Predictions of a model fitted to DFT for possibly hypothetical materials (not calculations):

Within ML-DFT (r2SCAN), Ac2MnO2Se2 in P-4m2 is found to have an electron effective mass along c of 1.90 m_0.
Within ML-r2SCAN+rVV10 shifted to the HSE06 gap, SiSCl2 in Pnna is found to have an estimated absorption threshold measured from the band-gap energy of 0.230 eV.
Ba2SiSe4 in I-42m was studied in ML-r2SCAN+rVV10, where its binding energy per atom relative to free atoms (SOC included) equals 4.49 eV/atom.
B12H12AlO6 in P21/c was studied in ML-r2SCAN+rVV10, where its DOS effective mass m*_DOS (holes) equals 9.3 m_0.
Within ML-DFT (r2SCAN), the Zr-Cr-Ru-Rh compound Zr12Cr2Ru5Rh5 in Cmme is found to have a K of 168 GPa.
Pd2AgP2 in P-3m1 was studied in ML-DFT (r2SCAN), where its binding energy per atom relative to free atoms (SOC included) equals 3.84 eV/atom.
Within ML-r2SCAN+rVV10, CsAlBr4 in Pnma is found to have an energy separation between the two lowest conduction bands of 0.58 eV.
the Rh-Co-Zn compound Rh3CoZn4 in Pmmm was studied in ML-DFT (r2SCAN), where its electronic density of states at the Fermi level N(E_F) equals 0.466 per eV per atom.